- ScZr₂Ir₃ (#164): ML-DFT (r2SCAN) states at Fermi level with spin-orbit coupling 0.79 per eV per atom